Estimates, from a fitted model

For each compound: ML-estimated thermal conductivity [W/(cm K)]; ML-estimated rigidity [GPa]; ML-estimated θ_D [K]
CuZrS1.9Se1.1: 0.0154, 25.2, 250
BaLiNdS3: 0.0147, 29.4, 280
Mn0.9Zn0.1CO3: 0.0348, 46.6, 520
Be0.09Zn0.91Se: 0.056, 30.5, 280
KY0.3Yb0.7F4: 0.0210, 27.5, 330
KHoSe2O8: 0.0222, 24.2, 310
NaEuTe2 (Fm-3m, no. 225): 0.0159, 13.5, 160
RbSe (I4/mcm, no. 140): 0.0087, 7.3, 150
yttrium zirconate (Y2Zr2O7): 0.0221, 92, 580
tellurium hexafluoride (TeF6): 0.0191, 7.7, 180
MgSbSBr2: 0.0089, 14.7, 200
Sr4ErB3O10 (Cm, no. 8): 0.0159, 40.6, 410
platinum difluoride (PtF2): 0.091, 24.1, 220
Yb1.66Si2Mg1.34: 0.0362, 40.7, 310
Sr4SnH6O9: 0.0139, 28.0, 370
TlIn3Se5: 0.0059, 13.8, 160
Ni3PSe5: 0.0357, 23.2, 210
RbAl2AgSe4: 0.0069, 12.5, 190
TlCrTe2: 0.0107, 20.1, 160
Co0.05Mg0.95O: 0.154, 122, 900
Ni8SnS6: 0.105, 47.6, 350
Sn8Se3: 0.111, 17.7, 180
Y4SnS4 (C2/m, no. 12): 0.0288, 36.0, 310
Rb2AgAsS4: 0.0062, 8.4, 180